Estimates, from a fitted model

For each compound: ML-estimated elastic constant C12 [GPa]; ML-estimated energy of formation [eV/atom]; ML-estimated room-temperature thermal conductivity [W/(m K)]
Tb2S1.88Pt0.12Se = 51 -2.26 1.43
FeAl2 = 44.5 -0.30 9.2
CuRh$_{0.94}$Mn$_{0.06}$O$_2$ = 114 -0.86 9.0
Mg$_{0.99}$Mn$_{0.01}$O$_2$H$_2$ = 42.6 -1.92 15.7
Ti1.27Ni0.73 = 109 -0.30 4.03
Ba$_3$Sr$_2$Br$_2$F$_8$ = 30.4 -3.89 1.37
NbPd = 146 -0.32 45.7
TiMg0.0985B1.8715 = 67 -1.02 69